Machine-learning estimates, not calculations

compound  theory  remark  W_sep [J m⁻²]
Pm-3m YbHg(111) on R-3m As(0001)  ML-predicted r²SCAN+rVV10  -  1.19
Fm-3m Cu(100) on Fm-3m NaCl(100)  ML-predicted r²SCAN+rVV10  this method failed a lab check: work of separation  0.39
cubic ScSb(100) deposited on hexagonal Ti3Al(0001)  ML-predicted r²SCAN+rVV10  -  2.44
cubic Cu(111) deposited on orthorhombic Ga(001)  ML-predicted r²SCAN+rVV10  -  2.49
hexagonal Ta4AlC3(0001) deposited on cubic LuRh2(100)  ML-predicted r²SCAN+rVV10  -  4.55
P4/nmm Ta2Se(001) on P63/mmc Cd(10-11)  ML-predicted r²SCAN+rVV10  -  0.63
tetragonal NbGa3(001) deposited on orthorhombic NiSi(001)  ML-predicted r²SCAN+rVV10  -  2.94
hexagonal V2AlC(0001) deposited on tetragonal MoSi2(110)  ML-predicted r²SCAN+rVV10  -  5.13
trigonal Ag2F(01-11) deposited on tetragonal BaCu2O2(101)  ML-predicted r²SCAN+rVV10  this method failed a lab check: work of separation  0.93
orthorhombic BaPd(111) deposited on orthorhombic NiGe(101)  ML-predicted r²SCAN+rVV10  -  2.13
hexagonal MnAs(10-10) deposited on cubic Au(111)  ML-predicted r²SCAN+rVV10  -  1.55
rhombohedral Sr3P2O8(0001) deposited on tetragonal NiF2(101)  ML-predicted r²SCAN+rVV10  -  0.64